- V3O2 (R-3c): ML-r2SCAN elastic tensor component C$_{12}$ 147 GPa